# Predictions of a model fitted to DFT for real and hypothetical materials (not simulated directly)

an ML model of the study of a defect (r²SCAN, against HSE06's band edges) predicts that Na at an interstitial site (Naᵢ) in BaCd₃Te₄ in I-42m (remark: further charges may be stable) has an E_form (mid-gap Fermi level, growth conditions favoring the defect) of 0.1 eV.